Surrogate-model predictions

At the ML-HSE06 level, the Ga_Hf-P_Zr complex in Hf0.5Zr0.5O2 in hafnia's polar orthorhombic form, with Hf and Zr in alternate (001) planes shows an energy released by the reaction Ga_Hf(0) + P_Zr(+1) → Ga_Hf–P_Zr(+1) of 0.61 eV. According to ML-HSE06, Ti substituting for Ga paired with substitutional Ti on the Ga sublattice in β-Ga2O3 has a binding energy (positive if they attract) (between neutral defects) of 0 eV. At the estimated HSE06 level, a nearest-neighbor pair of Sn in place of one Si atom and Ge in place of one C atom in 4H-SiC shows a stabilization energy of the pair in Ge_C(+1) + Sn_Si(0) → Ge_C–Sn_Si(+1) of -0.16 eV. At the estimated HSE06 level, the Co interstitial and the Ba_Hf substitutional defect on neighbouring sites in monoclinic HfO2 shows a binding energy of the pair in charge state -1 of 0.84 eV. According to ML-estimated HSE06, a nearest-neighbor pair of a Li_i interstitial and an extra, interstitial iron atom in wurtzite GaN in P63mc has a pair binding energy for a Fermi level at the valence band's top of -0.88 eV. According to ML-predicted HSE06, the Bi_Si-Mn_i complex in Si-I has a binding energy with pair and constituents neutral of 0.44 eV. At the surrogate HSE06 level, Sb on the Ge site next to a Mn interstitial in diamond-cubic Ge in Fd-3m shows a binding energy of the +2 complex of -0.14 eV. At the estimated HSE06 level, the S-on-N substitution as a nearest neighbour of Sb at a site normally held by B in BN in F-43m shows an equilibrium binding energy at the conduction band's bottom of 2.52 eV. At the estimated HSE06 level, a vacancy of O next to interstitial Na in orthorhombic Si2N2O shows a defect-pair binding energy for v_O(0) + Na_i(+1) → v_O–Na_i(+1) of 0.54 eV. According to surrogate HSE06, Ga on Al's site next to interstitial Cl in 2H-AlN has a binding energy (positive if they attract) (between neutral defects) of 0.15 eV. At the estimated HSE06 level, the 1NN complex of the Sb-on-Si substitution with an interstitial Li atom in α-quartz SiO2 in P3221 shows a binding energy (positive if they attract) (Sb_Si(-1) + Li_i(+1) → Sb_Si–Li_i(0)) of 1.76 eV. At the ML-HSE06 level, a H interstitial beside Ca on the Zn site in zinc-blende ZnS in F-43m shows a binding energy for E_F pinned at mid-gap of 0.36 eV.